ML estimates:

ML-r2SCAN+D3 run on a-Al15As39S33Te13 (remark: a learned potential made the glass) finished: formation energy = -0.30 eV/atom
ML-DFT-r2SCAN run on a-Ta0.58La0.42O2.08 (remark: a learned potential made the glass) finished: formation energy = -3.22 eV/atom
ML-r2SCAN+D3 run on amorphous Ge35Ga10Si5Te50 (remark: a learned potential made the glass) finished: formation energy = -0.01 eV/atom
ML-r2SCAN+D3 run on a-As17S83 (remark: a learned potential made the glass) finished: formation energy = 0.02 eV/atom
ML-DFT-r2SCAN run on amorphous Sb oxynitride with 20% N (remark: a learned potential made the glass) finished: formation energy = -1.39 eV/atom
ML-r2SCAN+D3 run on amorphous Ge40Ga18Si12Se15Te15 (remark: a learned potential made the glass) finished: formation energy = -0.11 eV/atom
ML-DFT-r2SCAN run on a-Al0.54Sn0.46OxNy (N/(N+O) = 0.22) (remark: a learned potential made the glass) finished: formation energy = -2.08 eV/atom
ML-DFT-r2SCAN run on a-Ti0.53Si0.41Al0.06O1.97 (remark: a learned potential made the glass) finished: formation energy = -2.95 eV/atom
ML-DFT-r2SCAN run on a-Ta0.33Sr0.32Si0.2Y0.15O1.77 (remark: a learned potential made the glass) finished: formation energy = -3.24 eV/atom
ML-DFT-r2SCAN run on a-Si0.83Ta0.17O2.085 (remark: a learned potential made the glass) finished: formation energy = -2.93 eV/atom
ML-r2SCAN+D3 run on a-Ge8Se48Si18Te26 (remark: a learned potential made the glass) finished: formation energy = -0.19 eV/atom
ML-DFT-r2SCAN run on a-Si0.56Sr0.36Al0.08OxNy (N/(N+O) = 0.14) (remark: a learned potential made the glass) finished: formation energy = -2.83 eV/atom
ML-DFT-r2SCAN run on amorphous Si68Y27Ti5 oxynitride with 12% N (remark: a learned potential made the glass) finished: formation energy = -2.92 eV/atom
ML-DFT-r2SCAN run on a-Si0.57Al0.38Ta0.05O1.835 (remark: a learned potential made the glass) finished: formation energy = -2.97 eV/atom
ML-DFT-r2SCAN run on a-Al0.39Mg0.32Si0.29O1.485 (remark: a learned potential made the glass) finished: formation energy = -3.00 eV/atom
ML-r2SCAN+D3 run on a-Ga27Se73 (remark: a learned potential made the glass) finished: formation energy = -0.33 eV/atom